# Neural-network predictions (not calculations)

Crystal, Method, Remark, Young's modulus [GPa]
amorphous tellurium tin oxide (Sn/(Te+Sn) = 0.39), ML-r2SCAN+rVV10, a learned potential made the glass, 61
Zr–Hf metallic glass (54 at.% Zr and 46 at.% Hf), ML-r2SCAN meta-GGA, a learned potential made the glass; the modulus is about 15% above a fully relaxed glass's, 72
amorphous Sb49As17Se34, ML-r2SCAN+rVV10, a learned potential made the glass, 25.5
amorphous Al63Ca37 oxynitride with 66% N, ML-r2SCAN+rVV10, a learned potential made the glass, 137
a-PbSiOx (Pb:Si = 60:40), ML-r2SCAN+rVV10, a learned potential made the glass, 39.3
a-HfLaSnWOx (Hf:La:Sn:W = 39:29:20:12), ML-r2SCAN+rVV10, a learned potential made the glass, 101
"a-Hf–H (77 at.% Hf and 23 at.% H, ρ = 1.435 g/cm³)", ML-r2SCAN+rVV10, a learned potential made the glass, 80
amorphous Ge19As10Hf12Se59, ML-r2SCAN+rVV10, a learned potential made the glass, 23.5
amorphous zirconium silicon oxide (Zr0.94Si0.06O2), ML-r2SCAN+rVV10, a learned potential made the glass, 137
amorphous Ti59Al22P19 oxide, ML-r2SCAN+rVV10, a learned potential made the glass, 101
"a-Ga–Ge–As (17 at.% Ga, 62 at.% Ge and 21 at.% As)", ML-r2SCAN+rVV10, a learned potential made the glass, 71
amorphous Sb75Ge25 oxide, ML-r2SCAN+rVV10, a learned potential made the glass, 67
a-SiZnOx (Si:Zn = 73:27), ML-r2SCAN+rVV10, a learned potential made the glass, 61
a-InSiOx (In:Si = 98:2), ML-r2SCAN+rVV10, a learned potential made the glass, 108
"a-Nb–Se–S (5 at.% Nb, 30 at.% Se and 65 at.% S)", ML-r2SCAN+rVV10, a learned potential made the glass, 11.1
amorphous lutetium aluminum oxide (Al/(Lu+Al) = 0.36), ML-r2SCAN+rVV10, a learned potential made the glass, 124
Co–Hf metallic glass (51 at.% Co and 49 at.% Hf), ML-r2SCAN meta-GGA, a learned potential made the glass; the modulus is about 15% above a fully relaxed glass's, 114
a-ZnSiHfOx (Zn:Si:Hf = 67:27:6), ML-r2SCAN+rVV10, a learned potential made the glass, 88
amorphous Sb32Te21Se47, ML-r2SCAN+rVV10, a learned potential made the glass, 19.6
amorphous La67Al33 oxide, ML-r2SCAN+rVV10, a learned potential made the glass, 86
amorphous Y80Mg20 oxide, ML-r2SCAN+rVV10, a learned potential made the glass, 112
amorphous silicon tin oxide (Sn/(Si+Sn) = 0.34), ML-r2SCAN+rVV10, a learned potential made the glass, 70
"a-Fe–Al–B (37 at.% Fe, 11 at.% Al and 52 at.% B)", ML-r2SCAN meta-GGA, a learned potential made the glass; the modulus is about 15% above a fully relaxed glass's, 222
a-LaNbOx (La:Nb = 87:13), ML-r2SCAN+rVV10, a learned potential made the glass, 79